Calculated results with some random noise added

Q: What does approximate DFT-HSE06 give for La_Al–Mg_Al in alpha-Al2O3 (remark: the host may rearrange around La_Al–Mg_Al(+1))?
A: The binding energy (positive if they attract) (La_Al(+1) + Mg_Al(0) → La_Al–Mg_Al(+1)) is 0.61 eV.

Q: What does approximate DFT-HSE06 give for the point defect Y_Ge in α-quartz GeO2 (P3_121) (remark: Y_Ge can rearrange into a lower defect)?
A: The transition level above valence band (0/-1) is 1.4 eV.

Q: What does approximate DFT-HSE06 give for Hf_Si–V_N in beta-Si3N4?
A: The binding energy (positive if they attract) (Hf_Si(-1) + v_N(-2) → Hf_Si–v_N(-3)) is 1.87 eV.

Task: estimate the approximate DFT-HSE06 result for B_Be–F_O in alpha-BeO (remark: B_Be–F_O can rearrange into a lower defect).
Answer: binding energy (positive if they attract) (between neutral defects) 3.41 eV

Task: estimate the approximate DFT-r2SCAN result for Zr_i migration in bixbyite In2O3 (Ia-3) (q = +4) (remark: In r2SCAN a form with the displaced host atom further from the guest, or the host further rearranged, lies up to 0.8 eV below the lowest compact form; The lowest form's or the saddle's largest moves, in the smaller cell and then in HSE06, add up to over 0.8 Å, so HSE06's value is less sure).
Answer: migration barrier (in all three dimensions) 2.25 eV

Task: estimate the approximate DFT-HSE06 result for H_i–N_i in alpha-GaN.
Answer: transition level above valence band (+1/0) 1.84 eV

Task: estimate the approximate DFT-HSE06 result for C_N–N_O in sinoite (Si2N2O).
Answer: transition level above valence band (-1/-2) 3.58 eV

Task: estimate the approximate DFT-HSE06 result for Sn on In's site next to a vacancy of Zn in InGaZnO4 (P2/m) (an ordered alloy) (remark: Sn_In–v_Zn can rearrange into a lower defect; the host may rearrange around v_Zn(0)).
Answer: binding energy (positive if they attract) (between neutral defects) 1.59 eV

Q: What does approximate DFT-r2SCAN give for Be_i migration in hexagonal La2O3 (P-3m1) (q = +2) (remark: The lowest form's or the saddle's largest moves, in the smaller cell and then in HSE06, add up to over 0.8 Å, so HSE06's value is less sure)?
A: The migration barrier (within the (0 0 1) plane) is 0.52 eV.

Q: What does approximate DFT-r2SCAN give for Au_i migration in zincblende BAs (F-43m) (q = +1)?
A: The migration barrier (in all three dimensions) is 0.51 eV.

Q: What does approximate DFT-HSE06 give for V_Se–H_i in 2H-WSe2 (P6_3/mmc)?
A: The binding energy (positive if they attract) (v_Se(-1) + H_i(0) → v_Se–H_i(-1)) is 2.41 eV.

Task: estimate the approximate DFT-HSE06 result for C on N's site next to a vacancy of N in h-BN (P63/mmc) (remark: C_N–v_N(0) has rearranged away from the named sites; C_N–v_N(-1) has rearranged away from the named sites).
Answer: transition level above valence band (0/-1) 4.84 eV